crystal & space group & system & theory & remark & result \\
\hline
a-Te$_{50}$Sb$_{32}$Ge$_{14}$S$_4$ & - & - & ML-r2SCAN+D3 & a learned potential made the glass & predicted energy gap excluding band tails 1.00 eV \\
In0.25Al0.0625Ga0.6875As0.5P0.5/In0.375Al0.625As0.25P0.75 on InP(001) & - & - & ML-HSE06+SOC & this method failed a lab check & VBO (In$_{0.25}$Al$_{0.0625}$Ga$_{0.6875}$As$_{0.5}$P$_{0.5}$ relative to In$_{0.375}$Al$_{0.625}$As$_{0.25}$P$_{0.75}$) 0.41 eV \\
Sr$_4$GeTe$_2$ & Cc & - & ML-r2SCAN+rVV10 & - & effective mass of holes 1.05 m0 \\
YTe$_9$Sb$_2$ & P4/mmm & - & ML-DFT (r2SCAN) & - & B$_0$ 42.0 GPa \\
SrGe2P2 & P42mc & Se on P's site & ML-hybrid DFT (HSE06) & further charges may be stable & (+/0) defect level above the top of the valence band 1.16 eV \\
YB$_2$/ZnO(10$\bar{1}$0) & - & - & ML-r2SCAN with HSE06 band edges & this method failed a lab check & electron injection barrier -0.19 eV \\
Sb$_2$O$_2$(CO$_3$) & Cm & (001) slab, from the bulk band edges & ML-r2SCAN+U & - & ionization energy 6.00 eV \\
TbAgF$_4$ & P3m1 & - & ML-DFT (r2SCAN) & - & heat of formation -3.34 eV/atom \\